Rough figures, taken from calculations and perturbed at random

According to approximate HSE06, the As_N-C_N pair in wurtzite GaN has a binding energy (positive if they attract) (As_N(0) + C_N(0) → As_N–C_N(0)) of 0.54 eV.
At the approximate HSE06 level, the W_Hf-V_Hf complex in HfZrO4 (Pc) (an ordered alloy) (remark: the host may rearrange around W_Hf–v_Hf(+1); W_Hf–v_Hf can rearrange into a lower defect; the host may rearrange around v_Hf(-1); v_Hf can rearrange into a lower defect; a level of W_Hf–v_Hf may be missing) shows a binding energy (positive if they attract) (W_Hf(+2) + v_Hf(-1) → W_Hf–v_Hf(+1)) of 0.65 eV.
At the approximate HSE06 level, a Sn atom occupying a Hf site next to an Y_Hf substitution in monoclinic HfO2 (remark: the host may rearrange around Y_Hf(+1)) shows a binding energy of the complex formed via Sn_Hf(0) + Y_Hf(+1) → Sn_Hf–Y_Hf(+1) of -0.11 eV.
At the approximate HSE06 level, P on Si's site next to a vacancy of Si in 3C-SiC (remark: P_Si–v_Si can rearrange into a lower defect; v_Si can rearrange into a lower defect) shows an association energy for P_Si(+1) + v_Si(-1) + e⁻ → P_Si–v_Si(-1) of 1.2 eV.